BaSc3CdSiGe2 in P1
functional: ML-r2SCAN
E_f: -0.7 eV per atom